Estimated by a model fitted to DFT

At the estimated r2SCAN+rVV10 level, the YB4 (001)/Ca4As2O (001) interface (remark: this method failed a lab check: work of separation) shows an ideal work of separation of 2.07 J m⁻².

At the estimated r2SCAN+rVV10 level, Pmn21 Cu2HgSiS4(010) on P42/mnm MgF2(110) shows an ideal work of separation of 0.46 J m⁻².

At the estimated r2SCAN+rVV10 level, P4/mmm PdHg(101) on Cmc21 MoP2(010) shows an ideal work of separation of 2.06 J m⁻².

At the estimated r2SCAN+rVV10 level, the Ca2Nb2O7 (110)/CuCl (110) interface shows an ideal work of separation of 0.48 J m⁻².